ML-r2SCAN predicts that GaHfN2 (P-3m1) (at 300 K) has an isotopically pure lattice thermal conductivity of 18.6 W/(m K).

ML-r2SCAN predicts that the (511) surface of SrMg12Bi7Te (Cm) has a surface energy of 0.38 J/m2.